Crystal; Space group; Functional; Remark; Highest zone-center phonon [cm-1]
Sc2Hf3Zr; C2/c; ML-DFT (r2SCAN); without LO-TO splitting; 207